Estimates, from a fitted model

For each compound: ML-estimated formation energy [eV/atom]; ML-estimated bulk modulus B [GPa]; ML-estimated volume per atom [Å³]; ML-estimated melting temperature [K]; ML-estimated Debye temperature [K]
Rb17Si4 -0.02, 7.1, 55.3, 575, 101
CoY -0.17, 78, 20.0, 1379, 292
MnRb2O2 -1.7, 39, 20.3, 1126, 229
Zn2Ta -0.15, 170, 14.81, 1604, 357
LiMo3 (Pm-3m) 0.11, 180, 14.99, 1750, 378
SnRb2F6 (Fm-3m, no. 225) -3.0, 22, 17.25, 974, 208
Ba3P0.47As0.53Cl3 (Pm-3m) -2.3, 30, 35.3, 1419, 206
ZnF4 -1.5, 32, 12.70, 481, 322
Sr(PF6)F -3.3, 41, 13.01, 669, 319
CsFO4 -1.0, 12, 19.48, 469, 151
Y2C2O2 -2.3, 110, 14.39, 2005, 384
BSbH4CsNa4F -0.8, 19, 18.48, 770, 238
LaRhS3 -1.5, 100, 19.59, 1605, 330
VLi2 0.13, 28, 18.12, 794, 322
WCdSe4 -0.41, 31, 25.3, 1040, 163
K2HfCl6 -2.3, 16, 27.8, 1015, 179
Pb2SrS5 -0.79, 38, 24.7, 1067, 201
RuRbO2 (Pbca, no. 61) -1.3, 60, 16.91, 1278, 263
Mg4La3 -0.16, 36, 29.8, 979, 232
V1.91Mo0.09O3 (R-3c, no. 167) -2.5, 190, 9.97, 2068, 586
NaICl2O2 -0.9, 17, 21.4, 504, 188
TaNi7 -0.21, 210, 11.54, 1691, 412
Mo0.67Pt1.33 -0.29, 280, 14.92, 2149, 369
LaCu -0.15, 47, 24.4, 972, 170